Neither calculated nor measured, every value below is a machine-learned model's estimate of what the named method would find. Some random noise has been added.

Note on the first-neighbour pair formed by As on the S sublattice and a single Pt adatom in 1L-MoS<sub>2</sub>: pair binding energy (neutral charge states, negative if unbound) with surrogate DFT-HSE06 is 1.99 eV.
Note that the surrogate DFT-HSE06 pair binding energy (positive means attraction) for neutral pair from neutral constituents for a H_C-Sb_C pair in 3C-SiC is 3.1 eV.
The surrogate DFT-HSE06 number for the Eb for neutral defects (positive = bound) of a Be–Fe defect pair (Be_W–Fe_i) in 2H-tungsten(IV) selenide is 3.39 eV.
If you need the binding energy of the complex (neutral defects, positive = bound) for a defect pair of a substitutional Na impurity at the B site and a substitutional C impurity at the N site (Na_{B}–C_{N}) in hexagonal BN, surrogate DFT-HSE06 gives 1.22 eV.
For the pairing energy for neutral pair from neutral constituents (isolated defects minus complex) for B on Si's site next to Sb on C's site in 4H-SiC (P63mc), the surrogate DFT-HSE06 value is about 4.52 eV.
At the surrogate DFT-HSE06 level, the binding energy (positive if they attract) (between neutral defects) for Pd on Si's site next to interstitial N in 4H-SiC (P63mc) is about 1.83 eV.
At the surrogate DFT-HSE06 level, the binding energy of the complex (neutral pair from neutral constituents, positive = bound) for a complex of arsenic at the oxygen position and beryllium at the hafnium position in ordered Hf0.5Zr0.5O2 (Pc, #7, ordered alloy) is 3.86 eV.
The surrogate DFT-HSE06 number for the binding energy (positive if they attract) (between neutral defects) of a sulfur–ruthenium defect pair (S_O–Ru_i) in theta-aluminium oxide is 0.4 eV.
[surrogate DFT-HSE06] The pair binding energy (energy released on pairing) for neutral pair from neutral constituents for a complex of the Zn interstitial and Sb replacing O in rhombohedral perovskite LaAlO₃ is about 4.03 eV.
